Estimated by a model fitted to DFT

* SrHg(111) on top of CdAs2(110): estimated r2SCAN+rVV10 (remark: this method failed a lab check: work of separation) separation work 1.5 J m⁻²
* hexagonal GaN(10-10) on top of Cs2SnCl6(100): estimated r2SCAN+rVV10 separation work 0.35 J m⁻²
* Fm-3m NbN(100) on P4/nmm BaHI(001): estimated r2SCAN+rVV10 (remark: this method failed a lab check: work of separation) separation work 0.36 J m⁻²
* TaO2(110) on top of β-Co(100): estimated r2SCAN+rVV10 separation work 1.98 J m⁻²
* KI(110) on top of SrGd2O4(001): estimated r2SCAN+rVV10 separation work 0.41 J m⁻²
* Tb(0001) on top of KSmS2(10-14): estimated r2SCAN+rVV10 (remark: this method failed a lab check: work of separation) separation work 1.52 J m⁻²
* Cmcm YSi(001) on R-3m RbHoSe2(10-11): estimated r2SCAN+rVV10 (remark: this method failed a lab check: work of separation) separation work 0.79 J m⁻²
* WB(112) on top of TaMoN(001): estimated r2SCAN+rVV10 separation work 2.52 J m⁻²
* P63/mmc Hf2S(10-12) on Fm-3m Au(110): estimated r2SCAN+rVV10 separation work 3.78 J m⁻²
* monoclinic HfO2(111) on top of HgCdTe2(100) [zincblende (110)]: estimated r2SCAN+rVV10 separation work 0.43 J m⁻²
* MgSiAs2(001) on top of LiF(100): estimated r2SCAN+rVV10 separation work 0.2 J m⁻²
* CaSe(100) on top of SnF3(100): estimated r2SCAN+rVV10 separation work 0.62 J m⁻²
* Ni2B(211) on top of Co2Si(100): estimated r2SCAN+rVV10 separation work 5.21 J m⁻²
* Zr3Te(110) on top of Ag(100): estimated r2SCAN+rVV10 separation work 2.7 J m⁻²
* Cmcm ZrSi(001) on I4/mmm Ca4P2O(101): estimated r2SCAN+rVV10 (remark: this method failed a lab check: work of separation) separation work 1.23 J m⁻²
* P6/mmm SrPd5(10-10) on P42/n Zr3Ge(100): estimated r2SCAN+rVV10 separation work 4.48 J m⁻²